Predictions of a model fitted to DFT for known or invented materials:

[ML-DFT-r2SCAN] F dissolved in Al at 500 K: Gibbs free energy of grain boundary segregation = -0.77 eV
[ML-DFT-r2SCAN] B dissolved in Co at 600 K: Gibbs free energy of grain boundary segregation = -1.46 eV
[ML-DFT-r2SCAN] Be dissolved in Cu at 800 K: Gibbs free energy of grain boundary segregation = -0.40 eV
[ML-DFT-r2SCAN] Cd in Ni at 600 K: Gibbs free energy of grain boundary segregation = -0.73 eV
[ML-DFT-r2SCAN] Cl in Ta at 500 K: Gibbs free energy of grain boundary segregation = -1.94 eV
[ML-DFT-r2SCAN] Sr dissolved in Co at 700 K: Gibbs free energy of grain boundary segregation = -1.99 eV
[ML-DFT-r2SCAN] O dissolved in Ru at 550 K: Gibbs free energy of grain boundary segregation = -1.47 eV
[ML-DFT-r2SCAN] Ca dissolved in Ti at 650 K: Gibbs free energy of grain boundary segregation = -0.32 eV
[ML-DFT-r2SCAN] Be dissolved in Al at 750 K: Gibbs free energy of grain boundary segregation = -0.37 eV
[ML-DFT-r2SCAN] Ta dissolved in Ru at 400 K: Gibbs free energy of grain boundary segregation = -0.26 eV
[ML-DFT-r2SCAN] Zn dissolved in Co at 450 K: Gibbs free energy of grain boundary segregation = -0.16 eV
[ML-DFT-r2SCAN] Ge in Cu at 800 K: Gibbs free energy of grain boundary segregation = -0.38 eV
[ML-DFT-r2SCAN] H in Au at 550 K: Gibbs free energy of grain boundary segregation = -0.14 eV
[ML-DFT-r2SCAN] Br dissolved in Ni at 800 K: Gibbs free energy of grain boundary segregation = -1.24 eV
[ML-DFT-r2SCAN] Ba dissolved in Ti at 600 K: Gibbs free energy of grain boundary segregation = -0.61 eV
[ML-DFT-r2SCAN] Sb dissolved in W at 600 K: Gibbs free energy of grain boundary segregation = -1.84 eV
[ML-DFT-r2SCAN] P in Cu at 750 K: Gibbs free energy of grain boundary segregation = -0.84 eV
[ML-DFT-r2SCAN] N dissolved in Pt at 550 K: Gibbs free energy of grain boundary segregation = -0.39 eV
[ML-DFT-r2SCAN] Pt dissolved in Co at 650 K: Gibbs free energy of grain boundary segregation = -0.30 eV
[ML-DFT-r2SCAN] K dissolved in Au at 750 K: Gibbs free energy of grain boundary segregation = -0.93 eV
[ML-DFT-r2SCAN] In dissolved in Co at 450 K: Gibbs free energy of grain boundary segregation = -0.68 eV
[ML-DFT-r2SCAN] Zn dissolved in W at 550 K: Gibbs free energy of grain boundary segregation = -0.92 eV
[ML-DFT-r2SCAN] O dissolved in Ni at 750 K: Gibbs free energy of grain boundary segregation = -1.29 eV
[ML-DFT-r2SCAN] Li dissolved in Rh at 850 K: Gibbs free energy of grain boundary segregation = -0.26 eV
[ML-DFT-r2SCAN] Co dissolved in Pt at 600 K: Gibbs free energy of grain boundary segregation = 0.05 eV
[ML-DFT-r2SCAN] Ir dissolved in Ni at 550 K: Gibbs free energy of grain boundary segregation = -0.21 eV
[ML-DFT-r2SCAN] V dissolved in Pd at 550 K: Gibbs free energy of grain boundary segregation = -0.09 eV
[ML-DFT-r2SCAN] Ge dissolved in Cu at 900 K: Gibbs free energy of grain boundary segregation = -0.37 eV
[ML-DFT-r2SCAN] Si-doped hcp-Co at 700 K: Gibbs free energy of grain boundary segregation = -0.25 eV
[ML-DFT-r2SCAN] Sc dissolved in Cu at 700 K: Gibbs free energy of grain boundary segregation = -0.80 eV
[ML-DFT-r2SCAN] B dissolved in Ni at 400 K: Gibbs free energy of grain boundary segregation = -1.62 eV
[ML-DFT-r2SCAN] W in Al at 550 K: Gibbs free energy of grain boundary segregation = -0.36 eV